Estimated by a model fitted to DFT

With ML-r2SCAN, we obtain for Re in interstitial configuration in the +2 charge state in ZrO2 (P21/c) (monoclinic) an activation energy for migration of 3.26 eV.